Surrogate-model predictions for real and hypothetical materials (not first-principles results).

formula; space group; case; method; remark; result
monoclinic KGeTeO6; No. 15; absolute temperature 300 K; ML-DFT-r2SCAN; -; lattice thermal conductivity without isotope scattering 4.4 W/mK
tetragonal CdHgTe2; No. 115; Li substituting for Hg (Li_Hg); ML-DFT-HSE06; further charges may be stable; charge-state transition level (0/-) referenced to the VBM 0.03 eV
simonite HgTlAs3S6; -; -; ML-DFT-r2SCAN; -; shear modulus μ 8.8 GPa
tetragonal GaKRa2O4; No. 123; (112)-oriented surface; ML-DFT-r2SCAN; -; γ_surf 0.61 J/m^2
orthorhombic SrHBr3; No. 33; -; ML-r2SCAN+rVV10; -; average electron effective mass 0.41 mₑ
tetragonal HfGa7O4N4; No. 123; -; ML-r2SCAN, quasi-harmonic to first order; -; r²SCAN orientation-averaged coefficient of linear thermal expansion at 300 K 8.7 ×10⁻⁶ K⁻¹
tetragonal AlAgGeSe4; No. 82; Ge-on-Al antisite defect (Ge_Al), under the most favorable growth conditions for the defect; ML-r2SCAN+rVV10 with HSE06 band edges; further charges may be stable; formation energy with the Fermi level at midgap 0.50 eV
Fm-3m Li2O(111) on R-3 MgPdF6(01-12); -; -; ML-r2SCAN+rVV10 with HSE06 band edges; -; Ev(Li2O) - Ev(MgPdF6) 2.65 eV
Ba3Zr/SiO2; -; -; ML-DFT-r2SCAN; a learned potential made the glass; work of adhesion Wad for rigid separation 2.95 J/m^2
tetragonal Ba9Na14Cs4O18; No. 99; -; ML-r2SCAN+rVV10; -; formation enthalpy -1.95 eV per atom
Pd (001) on a MgF2 (101) (rutile type) substrate; -; -; ML-r2SCAN+rVV10 with HSE06 band edges; -; Schottky barrier Φn 3.79 eV
amorphous Ga65Zr19Ge16; -; -; ML-r2SCAN with HSE06's shift; "a learned potential made the glass; this method failed a lab check"; estimated optical gap E_opt from Tauc extrapolation 1.89 eV
triclinic OsCdCa2K2N8; No. 2; -; ML-DFT-r2SCAN; -; compression modulus 46.0 GPa
tetragonal Mo2AcRbO8; No. 126; -; ML-DFT-r2SCAN; -; shear modulus μ 23.1 GPa
monoclinic PbCu4S4O12Br2; No. 15; -; ML-DFT-r2SCAN; -; average electron effective mass 8.0 mₑ
I41/amd HfSiO4(100) on I41/amd HfSiO4(101), fit 2; -; -; ML-r2SCAN+rVV10; this method failed a lab check; work of separation per unit area 1.81 J/m^2